Machine-learning estimates, not calculations

alpha-Al2O3, complex of gallium replacing an aluminum atom and a phosphorus atom occupying an oxygen site; surrogate HSE06; equilibrium binding energy at the valence band's top 0.4 eV
monoclinic HfO2 in P21/c, Sr substituting for Hf next to a Ni_i interstitial; ML-predicted HSE06; energy lowering upon pairing, Sr_Hf(-2) + Ni_i(0) → Sr_Hf–Ni_i(-2) 0.45 eV
4H-SiC in P63mc, C interstitial directly beside a single Au atom replacing Si; surrogate HSE06 (remark: shallow levels aren't counted); -1/-2 level, VBM-referenced 2.67 eV